Values estimated by a neural network for known or invented materials (not calculations)

ML-r2SCAN + spin-orbit coupling run on KBiIn2Br6 (R3) finished: conduction spin splitting coefficient α = 0.7436 eV Å
ML-r2SCAN + spin-orbit coupling run on Cs2Ba(CO3)2 (R-3m) finished: conduction spin splitting coefficient α = 0.0000 eV Å
ML-r2SCAN + spin-orbit coupling run on C8H8ClCuN2 (Pmm2) finished: conduction spin splitting coefficient α = 0.0718 eV Å
ML-r2SCAN + spin-orbit coupling run on Cs2Rb3SiHgF12 (P3) finished: conduction spin splitting coefficient α = 0.0587 eV Å
ML-r2SCAN + spin-orbit coupling run on RaTaF7 (P2_1/m) finished: conduction spin splitting coefficient α = 0.0000 eV Å
ML-r2SCAN + spin-orbit coupling run on SrLa2Te4 (Pnma) finished: conduction spin splitting coefficient α = 0.0000 eV Å
ML-r2SCAN + spin-orbit coupling run on Ge6O11(OH)2 (C2/m) finished: conduction spin splitting coefficient α = 0.0000 eV Å
ML-r2SCAN + spin-orbit coupling run on Pb8O5(VO4)2 (C2/m) finished: conduction spin splitting coefficient α = 0.0000 eV Å
ML-r2SCAN + spin-orbit coupling run on Ca3Mg3Te4S2 (Pca2_1) finished: conduction spin splitting coefficient α = 0.1002 eV Å
ML-r2SCAN + spin-orbit coupling run on C19H16ClRh (C2) finished: conduction spin splitting coefficient α = 0.0650 eV Å
ML-r2SCAN + spin-orbit coupling run on Ag2In14Ga3O8F15 (R-3) finished: conduction spin splitting coefficient α = 0.0000 eV Å
ML-r2SCAN + spin-orbit coupling run on CsTlO2 (I-42d) finished: conduction spin splitting coefficient α = 0.0980 eV Å
ML-r2SCAN + spin-orbit coupling run on B8H16ZnN6S2 (C2/c) finished: conduction spin splitting coefficient α = 0.0000 eV Å
ML-r2SCAN + spin-orbit coupling run on RbAgZrBr6 (P-31c) finished: conduction spin splitting coefficient α = 0.0000 eV Å
ML-r2SCAN + spin-orbit coupling run on Ag2ThTeO6 (Fm-3m) finished: conduction spin splitting coefficient α = 0.0000 eV Å
ML-r2SCAN + spin-orbit coupling run on TeH14C11Cl3O (P-1) finished: conduction spin splitting coefficient α = 0.0000 eV Å